Surrogate-model predictions

Re(0001) on PbF2(111) (fluorite structure) | ML-predicted r²SCAN+rVV10 (remark: this method failed a lab check: a work of adhesion's change between two substrates) | ideal work of separation: 0.93 J m-2